At the ML-r²SCAN level, LaNi3 on top of beryllium telluride (110) shows an energy per unit interface area of -0.89 J/m².
According to an ML model of a dielectric-dependent hybrid + spin-orbit coupling, β-Al1.5In0.25Ga0.25O3/β-Al0.5In0.25Ga1.25O3 on a (001) β-Al0.5Ga1.5O3 substrate (remark: this method failed a lab check) has an Ec(β-Al0.5In0.25Ga1.25O3) - Ec(β-Al1.5In0.25Ga0.25O3) of -0.69 eV.
At the ML-r2SCAN+rVV10 level, BaSi(PO4)2 (C2/m) shows a bulk modulus K of 92 GPa.
At the ML-r²SCAN level, SrLaIr2Ga2 (P-3m1) shows a bulk modulus K of 83 GPa.
According to ML-r²SCAN, LiCdInTe3 (Cm) has a formation energy per atom of -0.69 eV atom⁻¹.
At the ML-r2SCAN+rVV10 level, La4Si2PO8Cl (P21) shows a hole mass of 2.86 m₀.
According to ML-HSE06 + spin-orbit coupling, Zn0.5Cd0.5Se0.125Te0.875/AlxGa1−xSb (x = 0.25) on a (110) InP0.5625Sb0.4375 substrate (remark: this method failed a lab check) has an Ev(Zn0.5Cd0.5Se0.125Te0.875) - Ev(Al0.25Ga0.75Sb) of -0.71 eV.
According to ML-r2SCAN+rVV10, Rb2YbCdSb2 (Pmc21) has a modulus of rigidity of 14.5 GPa.
According to ML-r2SCAN+rVV10, GeMoO5 (Cc) has a formation energy per atom of -1.93 eV atom⁻¹.
At the ML-r²SCAN level, Fe and Au on each other's sites in FeAu3 (Pm-3m) (charge: 0) shows an energy required to interchange two atoms on nearby lattice sites of 0.32 eV.
At the ML-r²SCAN level, amorphous Zr53Y31Ti16 oxide (remark: a learned potential made the glass) shows a static relative permittivity of 22.7.
According to ML-HSE06, IrAsP (Pmn21) has an electronic part of the relative permittivity (εel) of 15.4.
According to ML-r2SCAN+rVV10 with HSE06 band edges, a film of cubic palladium (111) on cubic lithium selenide (111) (remark: this method failed a lab check) has an electron injection barrier of 1.60 eV.
At the ML-PBEsol level, PuRu3B2 (P6/mmm) shows a bulk modulus K of 253 GPa.
At the ML-r²SCAN level, MnFe2Cu2 (Cmmm) shows a modulus of rigidity of 57 GPa.
According to ML-r²SCAN, Ta3Cr (R-3m) has a bulk modulus K of 201 GPa.
According to ML-r²SCAN, the neutral P vacancy in Ca2Rh5P4 (Fmmm) (P-rich conditions) has a formation energy of 2.46 eV.
At the ML-PBE0 level, BaSr(O2)2 (P-1) shows a static dielectric constant ε0 of 14.2.
At the ML-r²SCAN level, Fe and Rh on each other's sites in FeRh3 (Pm-3m) (charge: 0) shows an energy required to interchange two atoms on nearby lattice sites of 0.28 eV.
According to ML-r2SCAN+rVV10, amorphous Si24Ca11.4Mg2.7O62 (remark: a learned potential made the glass) has an E of 71 GPa.
At the ML-r2SCANh level, Ba(N3)I (P21/m) shows an electronic part of the relative permittivity (εel) of 3.37.
At the ML-r²SCAN level, amorphous SiO2/HfO2 with an oxide layer of 75% Sr and 25% In (remark: a learned potential made the glass; this method failed a lab check; the HfO2 is largely crystalline) shows a threshold voltage shift ΔVth of -0.985 V.
At the ML-HSE06 level, C13H10N2O (P21) shows a predicted bandgap of 3.59 eV.
At the ML-r²SCAN level, a LuGaO(20-1) slab (C2/c) shows an E_vac − EF of 3.58 eV.